Estimated by a model fitted to DFT

formula & method & remark & work of separation [J/m2] \\
\hline
NbGa3(001) on KBr(100) & ML-estimated r²SCAN+rVV10 & this method failed a lab check: work of separation & 0.34 \\
V2B3(010) on ZnTe(110) & ML-estimated r²SCAN+rVV10 & this method failed a lab check: work of separation & 2.1 \\
Ta5B6(010) on ErMg(110) & ML-estimated r²SCAN+rVV10 & - & 3.72 \\
NiSi(001) on CaZn2P2(0001) & ML-estimated r²SCAN+rVV10 & this method failed a lab check: work of separation & 1.5 \\
SrRuO3(010) on AgBr(100) & ML-estimated r²SCAN+rVV10 & this method failed a lab check: work of separation & 1.25 \\
P42/mnm CrO2(110) on P-4m2 InGaAs2(100) [zincblende (110)] & ML-estimated r²SCAN+rVV10 & this method failed a lab check: work of separation & 0.84 \\
YNi2(100) on TlAgTe(100) & ML-estimated r²SCAN+rVV10 & this method failed a lab check: work of separation & 1.87 \\
Fd-3m LiZn(111) on Pmn21 Cu2MgSiS4(010) & ML-estimated r²SCAN+rVV10 & this method failed a lab check: work of separation & 0.75 \\
Fm-3m Al(110) on P21 Te2O5(100) & ML-estimated r²SCAN+rVV10 & this method failed a lab check: work of separation & 3.31 \\
P63/mmc K3P(0001) on C2/m Ca3V2O8(201) & ML-estimated r²SCAN+rVV10 & - & 0.51 \\
Pb(001)/HfO2(101) (tetragonal zirconia type) & ML-estimated r²SCAN+rVV10 & this method failed a lab check: a work of adhesion's change between two substrates & 0.44 \\
WSe2(0001) on AgScSe2(10-10) & ML-estimated r²SCAN+rVV10 & - & 0.26 \\